Estimates from a network trained on simulations for known or invented materials (not first-principles results)

LaY2Si4 [Immm, no. 71] | ML-r²SCAN | ħω_p 3.34 eV
Ca2Ge3O8 [C2/m, no. 12] | ML-HSEsol | ΔH_f -2.30 eV per atom
Sc6Sb2AsSe3 [C2/m, no. 12] | ML-r²SCAN | ΔH_f -1.54 eV per atom
YMo2Si2N [P4/mmm], (113) surface | ML-r²SCAN | WF 4.05 eV
Pt4Br7F9 [P2, no. 3] | ML-r²SCAN | effective mass of holes 4.7 m_0
Fe4Ga2B(1 1 0) surface [I4/mcm, no. 140] | an ML model of the study of adsorption in HSE06+D4 (starting from r2SCAN's structures) | adsorption energy E_ads of OH calculated using HSE06 with the D4 dispersion correction -0.60 eV
Eu2SbO6 [P-31m, no. 162] | ML-r²SCAN | bulk modulus B_0 143 GPa
CdZnTe2(001)/W interface | ML-r²SCAN | interfacial energy 2.11 J m-2